| compound | space group | system | theory | lattice thermal diffusivity (D_lat) [mm²/s] |
|---|---|---|---|---|
| RbMgAl2Cr3S9 | #2 | at 300 K | ML-r2SCAN+rVV10 | 2.77 |
| Ba2Mg2Sb3 | C2/m | at 300 K | ML-r2SCAN+rVV10 | 1.76 |
| CrSn2V3(PO4)6 | #1 | at 300 K | ML-r2SCAN+U | 0.81 |
| Cr2GeS4 | #12 | at 300 K | ML-r2SCAN meta-GGA | 1.24 |
| KMnSeF6 | #150 | at 300 K | ML-r2SCAN+U | 0.309 |
| CaTeSe4 | #12 | at 300 K | ML-r2SCAN+rVV10 | 1.87 |
| LaCu3Te3 | #162 | at 300 K | ML-r2SCAN meta-GGA | 0.83 |
| Bi2Te2O7 | #74 | at 300 K | ML-r2SCAN meta-GGA | 0.56 |